Estimates, from a fitted model

ML-estimated band gap [eV]
K2ReF9 3.53
Co7Sr8O21 0.72
Ag2ZnSn0.17Ge0.83Se4 (I-4) 1.54
SrTa0.05Sn0.95O3 (Pnma) 4.33
Fe5Ge3BO15 (Cmce) 2.57
CoSr3O4F (I4/mcm) 1.88
DyTb2Rb3Se6 2.88
AlTlS2 (C2/c) 2.74